Machine-learning estimates for possibly hypothetical materials (not simulated directly).

When ScPd3 on diamond(111) is calculated with ML-r²SCAN with HSE06 band edges (remark: this method failed a lab check), the barrier height Φ$_{Bn}$ is 4.15 eV.

When the (210) surface of HfIn2 (Pnma) is calculated with ML-r²SCAN, the work function φ is 4.26 eV.

When amorphous Zr45La37Al18 oxide is calculated with ML-r²SCAN+rVV10 (remark: a learned potential made the glass), the modulus of elasticity is 109 GPa.

When KAuCl4 (C2/c) is calculated with ML-r²SCAN+rVV10 (remark: without LO-TO splitting), the highest optical phonon frequency at Γ is 351 1/cm.

When interstitial Te in MgIn2SnAs4 (I-42m) (in the growth that favours it most) is calculated with ML-r²SCAN+rVV10 with HSE06 band edges (remark: further charges may be stable), the midgap formation energy is 2.63 eV.

When K2Ga6Sb2Se13 (P-1) (at 300 K) is calculated with ML-r²SCAN+rVV10, the phonon thermal conductivity of the isotopically pure crystal is 0.53 W/(m K).

We ran ML-r²SCAN+U and HSE06 on FeSr$_2$SbO$_6$ (Pca2$_1$) and found that its static dielectric constant ε$_0$ is 18.7.

When I4/mmm K2HgO2(001) on R-3m RbHoS2(10-11) is calculated with ML-r²SCAN+rVV10 (remark: this method failed a lab check), the work of interfacial separation is 0.23 J/m².

We ran ML-r²SCAN+U on W$_2$NiO$_7$ (P2/c) and found that its hole mass is 3.8 m_0.

When In3GaP4 (P-43m) is calculated with ML-r²SCAN, the r2SCAN-BTE orientationally averaged lattice thermal conductivity at 300 K in the isotopically pure limit is 49 W/(m K).

We ran ML-r²SCAN on V and Ni on each other's sites in NiV3 (Pm-3m) (charge: 0) and found that its antisite pair formation energy (nearby sites) is 0.52 eV.

When RaSe$_2$ (Cmce) is calculated with ML-HSE06+D3, the estimated energy gap is 1.85 eV.

When Ir(111) on CaF2(111) (fluorite structure) is calculated with ML-r²SCAN+rVV10 (remark: this method failed a lab check), the work of separation (WoS) is 0.51 J/m².

When amorphous Ga$_2$O$_3$–SnO$_2$–MgO (40.8 mol% Ga$_2$O$_3$, 53.5 mol% SnO$_2$, 5.6 mol% MgO) is calculated with ML-r²SCAN+rVV10 (remark: a learned potential made the glass), the ρ is 5.85 g cm⁻³.

We ran ML-r²SCAN+U on Ca$_4$Co$_4$MoO$_{28}$As$_7$ (P1) and found that its enthalpy of formation is -1.93 eV per atom.

When a neutral silver vacancy in SnAg$_2$K$_2$Se$_4$ (P2/c) (Ag-rich) is calculated with ML-r²SCAN+rVV10, the formation energy E$_f$ is 0.70 eV.